Surrogate-model predictions

Formula  System  Method  Result
crystalline InGaZnO4, with Ga and Zn ordered in rows  H_i interstitial beside a P_O substitution  ML-predicted HSE06  stabilization energy of the pair in P_O(-1) + H_i(+1) → P_O–H_i(0) 1.01 eV
bulk hexagonal BN  first-neighbour pair formed by C at a site normally held by B and one Ca atom in place of a host B atom  ML-HSE06  pair binding energy (C_B(+1) + Ca_B(-1) → C_B–Ca_B(0)) 2.01 eV
monoclinic ZrO2  Na on the Zr sublattice and Hf occupying one Zr site on neighbouring sites  ML-HSE06  binding energy when E_F lies at mid-gap 0.04 eV
4H-SiC  Be_Si-Cu_i pair  surrogate HSE06  pair binding energy (Be_Si(-1) + Cu_i(+1) → Be_Si–Cu_i(0)) 1.7 eV